# Machine-learning estimates for materials that may not exist

ML-r2SCANh run on IrTi7Si16O46(O2) [P2] finished: formation enthalpy = -3.0 eV/atom
ML-HSE06+D3 run on Sn(OH)Br [P21/c] finished: formation enthalpy = -1.0 eV/atom
ML-DFT-r2SCAN run on InGaTeSe4 [Cc] finished: formation enthalpy = -0.5 eV/atom
ML-DFT-r2SCAN run on monoclinic Cs2Cu3VF12 [C2/m] finished: formation enthalpy = -2.6 eV/atom
ML-DFT-r2SCAN run on Sc8Al2NO2 [Fm-3m] finished: formation enthalpy = -1.5 eV/atom
ML-DFT-HSE06 run on TbPaC2 [R-3m] finished: formation enthalpy = -0.5 eV/atom
ML-DFT-r2SCAN run on cubic ZnNi2Se3 [P-43n] finished: formation enthalpy = -0.4 eV/atom
ML-DFT-r2SCAN run on orthorhombic Pd5Pt2Sb [Fmm2] finished: formation enthalpy = -0.2 eV/atom
ML-DFT-r2SCAN run on Ti4C2SbS [P-6m2] finished: formation enthalpy = -1.1 eV/atom
ML-r2SCAN+rVV10 run on monoclinic GaSbS4 [P2/m] finished: formation enthalpy = -0.4 eV/atom
ML-r2SCAN+rVV10 run on cubic YGa3 [Pm-3m] finished: formation enthalpy = -0.5 eV/atom
ML-DFT-r2SCAN run on cubic Pu3Pb [Pm-3m] finished: formation enthalpy = -0.4 eV/atom